We used a machine-learned model to estimate what the named method would give for every value below; these are not calculations or measurements. Some random noise has been added.

System: the Cu–W complex (Cu<sub>In</sub>–W<sub>i</sub>) in zinc blende InP; functional: ML-estimated HSE06; E<sub>b</sub> for neutral pair from neutral constituents (positive if bound): 2.1 eV.
For the pairing energy (positive = bound) for neutral pair from neutral constituents of the V_O–Sr_Ge complex in α-quartz GeO2, ML-estimated HSE06 yields about 5.8 eV.
Result for interstitial Au next to interstitial Cu in zinc-blende ZnS (F-43m), ML-estimated HSE06 level, binding energy (neutral pair from neutral constituents, positive if bound): 1.7 eV.
The entry for the copper-sodium pair (Cu$_\text{i}$–Na$_\text{i}$) in rock-salt MgO records the ML-estimated HSE06 association energy for neutral pair from neutral constituents (positive means attraction) as 1.0 eV.
The ML-estimated HSE06 number for the binding energy (positive if they attract) (between neutral defects) of the Co–N complex (Co_i–N_i) in tetragonal GeO2 is 4.5 eV.
Next is interstitial Hf next to interstitial Na in alpha-quartz GeO2 (P3121), where ML-estimated HSE06 puts the pair binding energy for neutral defects (positive means attraction) at 0.84 eV.
Applied to a vacancy of As next to Sr on Ga's site in CuAu-I ordered InGaAs2 (P-4m2, an ordered alloy), ML-estimated HSE06 gives the binding energy (positive if they attract) (between neutral defects) as about 1.9 eV.
The pairing energy for neutral defects (positive = bound) for a Co-on-Zn substitution neighboring a F-on-O substitution in wurtzite zinc monoxide (P6_3mc), according to ML-estimated HSE06, is 1.16 eV.
Q: What is the ML-estimated HSE06 pair binding energy for neutral defects (positive if bound) for interstitial Al complexed with Se incorporated on the O sublattice (Alᵢ–Se(O)) in OZn? A: -0.8 eV.
The ML-estimated HSE06 prediction for the pair binding energy (neutral pair from neutral constituents, energy cost of separating the pair) of C on O's site next to P on O's site in tetragonal SrTiO3 (I4/mcm) is about 2.8 eV.
For the binding energy (positive = bound) for neutral defects of a substitutional bromine impurity at the sulfur site next to zirconium in an interstitial position in tungstenite (WS2) (P6_3/mmc, no. 194), ML-estimated HSE06 yields 0.5 eV.
The predicted complex binding energy (neutral defects, positive means attraction) for Ni on Hf's site next to W on Hf's site in HfO2 (Pca21), using ML-estimated HSE06, is 1.6 eV.
At the ML-estimated HSE06 level, the pair binding energy (neutral pair from neutral constituents, isolated defects minus complex) for As on La's site next to B on La's site in hexagonal La2O3 (P-3m1) is 1.1 eV.
Turning to a Hf dopant on a Zn site complexed with interstitial Al in zincblende ZnTe, the ML-estimated HSE06 binding energy of the complex (isolated defects minus complex) for neutral pair from neutral constituents amounts to about 0.7 eV.
When the complex formed by a H substitutional on As and an interstitial Sc atom (H_{As}–Sc_{i}) in CuAu-I ordered InGaAs2 (P-4m2, ordered mixed crystal) is treated with ML-estimated HSE06, the binding energy (positive if they attract) (between neutral defects) is about 1.1 eV.
Evaluating the defect-defect binding energy for a single molybdenum adatom and silicon occupying one Mo site side by side in single-layer MoS2 (remark: all defects neutral) with ML-estimated HSE06 gives 3.6 eV.
If ML-estimated HSE06 is used for the Zr<sub>i</sub>–Nb<sub>i</sub> complex in zincblende aluminum arsenide, the resulting binding energy (positive if they attract) (between neutral defects) is 1.6 eV.
For the molybdenum-lithium pair (Mo_{i}–Li_{i}) in CuAu-type InGaAs2 (compositionally ordered alloy), ML-estimated HSE06 gives the E_b (neutral pair from neutral constituents, > 0 is attractive) as 1.1 eV.
